Neither calculated nor measured, every value below is a machine-learned model's estimate of what the named method would find. Some random noise has been added.

For reference, the ML-predicted hybrid DFT (HSE06) binding energy (neutral defects, positive if bound) for a H_S-Si_S pair in zinc-blende ZnS is 1.2 eV.
For the trapping energy (energy released when the neutral cluster binds one more neutral interstitial) for the defect in diamond-cubic Ge (Fd-3m) made by adding vanadium at an interstitial site to a vacancy with three S on neighbouring lattice sites, the ML-predicted hybrid DFT (HSE06) value is 2.8 eV.
For an interface between RhGa and SiGe(110) containing the Sc_i defect (remark: an idealized interface), ML-predicted DFT (r2SCAN) gives the segregation energy per dopant atom as about -3.12 eV.
Property: E_bind (neutral defects, energy cost of separating the pair); system: a Sc interstitial defect paired with an O interstitial defect in 2H-aluminum nitride; ML-predicted hybrid DFT (HSE06) value: 4.3 eV.
When the Cr(110)/Ta2C(01-12) boundary decorated with an amount of Ti equivalent to 1/4 ML (remark: not checked against measurements) is treated with ML-predicted DFT (r2SCAN), the relaxed work of separation (cost per unit area of detaching the film, with the impurity on the more favourable face) is about 4.1 J m-2.
Applied to interstitial Li next to interstitial S in bixbyite In2O3 (Ia-3), ML-predicted hybrid DFT (HSE06) gives the binding energy of the complex for neutral defects (positive if bound) as about 1.32 eV.
The entry for interstitial F at the TiB2 (AlB2 type)/Si(111) interface (remark: an idealized interface) records the ML-predicted DFT (r2SCAN) bulk-to-interface transfer energy (dopant energy at the best interface site minus that in the semiconductor) as -1.53 eV.
For the iron-bismuth pair (Feᵢ–Bi_O) in cuprite (Cu₂O), ML-predicted hybrid DFT (HSE06) gives the binding energy (positive if they attract) (between neutral defects) as 1.3 eV.
In the case of Sb at a site normally held by Si at the interface that Si(111) forms with Pd (remark: an idealized interface), the segregation energy (energy change on moving the dopant from inside the semiconductor to its most stable interface site) from ML-predicted DFT (r2SCAN) is about -1.13 eV.
